This document contains no calculations or measurements, only machine-learned estimates of what each named method would give. Some random noise has been added.

With surrogate HSE06, the binding energy (cost of moving the two defects far apart, all species neutral) for interstitial vanadium immediately neighbouring Sb on the O sublattice in ZnO (P63mc) is 2.35 eV.
Modelling the C interstitial added to a vacancy with four N on neighbouring lattice sites in Si with surrogate HSE06, one finds that the interstitial detachment energy (cost of moving the added interstitial far from the cluster, all species neutral) is 1.3 eV.
What does surrogate r2SCAN give for the interface segregation energy of an interstitial Cu atom at the interface that Si(001) forms with Co (hcp) (remark: an idealized interface)? about -1.3 eV.
Within the surrogate HSE06 approximation, the pair binding energy (neutral charge states, negative if unbound) for Bi occupying one Te site in the first coordination shell of one Pt atom in an interstitial position in zinc-blende ZnTe takes the value 1.9 eV.
The work of separation (relaxed, with the impurity staying on whichever surface gives the lower energy) obtained with surrogate r2SCAN+rVV10 for Nb(110) deposited over 6.1 atoms/nm² of Cl on ζ-Fe2N-type Mo2C(111) (remark: this method has passed no lab check, and failed one on pairs that react) is 1.07 J/m².
The surrogate r2SCAN prediction for the bulk-to-interface segregation energy of one Be atom in place of a host Si atom at the interface of SiGe(110) with an overlayer of Al (remark: an idealized interface) is about -0.45 eV.
Result for the Sb-on-O substitution in the first coordination shell of an extra Fe atom between lattice sites in LaAlO3 (R-3c), surrogate HSE06 level, complex binding energy (sum of the two neutral formation energies minus that of the neutral pair): 3.3 eV.
[surrogate r2SCAN+rVV10] The work of separation (relaxed separated slabs minus the joined interface, per unit area, with the impurity on its preferred side) for an interface holding 0.81 ML of C between Al(001) and cubic perovskite-type SrVO3(110) (remark: this method has passed no lab check, and failed one on pairs that react) is 1.2 J/m2.
